# Surrogate-model predictions for known or invented materials

crystal; method; remark; result
a-HfO₂/Ge₇Sn gate stack; ML-r²SCAN with hybrid band edges; "a learned potential made the glass; this method failed a lab check"; conduction band offset (HfO₂ relative to Ge₇Sn) 3.08 eV
amorphous Si0.9Mg0.1O1.9 on monolayer WSe2; ML-r²SCAN with hybrid band edges; "a learned potential made the glass; this method failed a lab check"; conduction band offset (Si₀.₉Mg₀.₁O₁.₉ relative to WSe₂) 2.14 eV
a-Sc₀.₉Lu₀.₁O₁.₅/InGaAs₂ gate stack; ML-r²SCAN with hybrid band edges; "a learned potential made the glass; this method failed a lab check"; conduction band offset (Sc₀.₉Lu₀.₁O₁.₅ relative to InGaAs₂) 2.78 eV
a-Hf₀.₆Ti₀.₄O₁.₇₁N₀.₁₉/4H-SiC gate stack; ML-r²SCAN with hybrid band edges; "a learned potential made the glass; this method failed a lab check"; conduction band offset (Hf₀.₆Ti₀.₄O₁.₇₁N₀.₁₉ relative to 4H-SiC) -0.13 eV
amorphous Ti1O1.71N0.19 on GaAs; ML-r²SCAN with hybrid band edges; "a learned potential made the glass; this method failed a lab check"; conduction band offset (Ti₁O₁.₇₁N₀.₁₉ relative to GaAs) 0.42 eV
amorphous Mg0.8Tm0.2O0.94N0.1 on 4H-SiC; ML-r²SCAN with hybrid band edges; "a learned potential made the glass; this method failed a lab check; 4f levels left out"; conduction band offset (Mg₀.₈Tm₀.₂O₀.₉₄N₀.₁ relative to 4H-SiC) -0.40 eV
amorphous Ga2O3 on monolayer MoSe2; ML-r²SCAN with hybrid band edges; "a learned potential made the glass; this method failed a lab check"; conduction band offset (Ga₂O₃ relative to MoSe₂) -0.31 eV
amorphous B2Hf2O7 on monolayer MoTe2; ML-r²SCAN with hybrid band edges; "a learned potential made the glass; this method failed a lab check"; conduction band offset (B₂Hf₂O₇ relative to MoTe₂) 1.97 eV
a-Ge₀.₈Sr₀.₂O₁.₈/4H-SiC gate stack; ML-r²SCAN with hybrid band edges; "a learned potential made the glass; this method failed a lab check"; conduction band offset (Ge₀.₈Sr₀.₂O₁.₈ relative to 4H-SiC) 0.08 eV
a-Dy₀.₆Ga₀.₄O₁.₅/GaN gate stack; ML-r²SCAN with hybrid band edges; "a learned potential made the glass; this method failed a lab check; 4f levels left out"; conduction band offset (Dy₀.₆Ga₀.₄O₁.₅ relative to GaN) 1.05 eV
a-Zr₀.₆La₀.₄O₁.₈/monolayer WS₂ gate stack; ML-r²SCAN with hybrid band edges; "a learned potential made the glass; this method failed a lab check"; conduction band offset (Zr₀.₆La₀.₄O₁.₈ relative to WS₂) 2.66 eV
amorphous Hf0.8Er0.2O1.9 on GaN; ML-r²SCAN with hybrid band edges; "a learned potential made the glass; this method failed a lab check; 4f levels left out"; conduction band offset (Hf₀.₈Er₀.₂O₁.₉ relative to GaN) 1.83 eV